# Approximate values from a learned model for materials that may not exist (not first-principles results)

Calculations on K₂TlLaBr₆ (No. 5) with ML-HSE06 yield a predicted E_gap of 4.86 eV.
With ML-r2SCAN, we obtain for Sc₃₅Ga₁₂In₂₅ (No. 12) a bulk modulus B0 of 75 GPa.
With ML-HSE06, we obtain for amorphous Si55La40Ta5 oxide (remark: a learned potential made the glass) a predicted band gap Eg including band-tail states of 5.68 eV.
With ML-PBEsol+U, we obtain for Mn₈Fe₃Cu₃Ni₂O₂₄ (No. 204) (remark: without LO-TO splitting) a highest Γ-point phonon frequency of 635 cm^-1.
Calculations on Tl₂MoSe₂S₂ (No. 2) with ML-HSE06 yield a predicted E_gap of 1.56 eV.
With ML-r²SCAN+rVV10 with HSE06 band edges, we obtain for Pm-3m KTaO3(110) on Pnma SrTa2O6(001) a band offset VBM(KTaO₃) − VBM(SrTa₂O₆) of 0.11 eV.
Calculations on Ta₃Ti₅C₁₀ (No. 63) with ML-HSE06 yield a predicted E_gap of 0.00 eV.
With an ML model of a dielectric-dependent hybrid with spin–orbit coupling, we obtain for the junction between PbZrₓTi₁₋ₓO₃ (x = 0.75) and LaScO₃, (001) orientation, at the in-plane lattice constant of Ca₀.₅Pb₀.₅SnO₃ (remark: this method failed a lab check) a band offset VBM(PbZr₀.₇₅Ti₀.₂₅O₃) − VBM(LaScO₃) of 0.90 eV.
With ML-r2SCAN, we obtain for Fe₄CP₂ (No. 140) a predicted E_gap of 0.00 eV.
Calculations on a V_{Al}⁰ center in ZrAl₂Ge (No. 139) (Al-rich) with ML-r2SCAN yield a defect formation enthalpy ΔHf of 1.03 eV.
Calculations on AgCd₂(PO₄)₂ (No. 12) with ML-r2SCAN yield a CBM effective mass of 5.6 m_e.
With ML-r²SCAN+rVV10 with HSE06 band edges, we obtain for δ-NbN(100) on top of cubic InP(110) (remark: this method failed a lab check) a φBn of 0.49 eV.
With ML-r²SCAN+rVV10, we obtain for paraelectric BaAl₂O₄(0001)/monoclinic BaTi₂O₅(101̄) (remark: this method failed a lab check) an interfacial work of separation of 2.22 J/m².
With ML-r2SCAN, we obtain for Li16Sb2ON8 (R-3) (at 300 K) an isotope-pure lattice thermal conductivity (LTC) of 4.7 W/m·K.
With ML-r2SCAN, we obtain for Lu₄SeS₅ (No. 12) a bulk modulus B0 of 49.7 GPa.
With ML-r²SCAN+rVV10, we obtain for P6222 TaGe2(10-11) on Pm-3m LaZn(110) (remark: this method failed a lab check) an interfacial work of separation of 2.59 J/m².
With ML-r²SCAN with HSE06's shift, we obtain for amorphous Al79Si14Hf7 oxide (remark: a learned potential made the glass; this method failed a lab check) a predicted band gap energy by the Tauc method of 6.01 eV.
With ML-HSE06 with spin–orbit coupling, we obtain for the junction between CdSe and InₓAl₁₋ₓAs (x = 0.5625), (001) orientation, at the in-plane lattice constant of GaSb (remark: this method failed a lab check) a band offset CBM(In₀.₅₆₂₅Al₀.₄₃₇₅As) − CBM(CdSe) of 0.31 eV.
With ML-r²SCAN+rVV10 with HSE06 band edges, we obtain for monolayer MoSe₂ on a TiTe₂ electrode (remark: this method failed a lab check) a φBn of 1.15 eV.
Calculations on an Al_{Ba} center in Ba₂IrO₄ (No. 14) with ML-HSE06 (remark: further charges may be stable) yield a trap level Et − Ev (1-/0) of 2.00 eV.
Calculations on germanium-tellurium-selenium-sulfur glass (35 at.% Ge, 47 at.% Te, 6 at.% Se and 12 at.% S) with ML-HSE06 (remark: a learned potential made the glass) yield a predicted bandgap energy with band tails omitted of 1.42 eV.
Calculations on Ca₄La₆Mg₆Al₂Sn(011) surface (No. 71) with an ML model of the study of adsorption in HSE06 (starting from r²SCAN+rVV10's structures) yield a HSE06 ΔE_ads(H) of -0.88 eV.
Calculations on amorphous Al55Ta31Sc14 oxynitride with 9% N with ML-HSE06 (remark: a learned potential made the glass) yield a predicted band gap Eg including band-tail states of 4.39 eV.
With ML-r2SCAN, we obtain for NiCoO₃ (No. 146) a hole eff. mass of 4.0 m_e.